# Machine-learning estimates (not calculations)

At the ML-r²SCAN+rVV10 level, amorphous Si64W17N14H5 at 2.433 g/cm³ (remark: a learned potential made the glass) shows a Young's modulus (Y) of 151 GPa.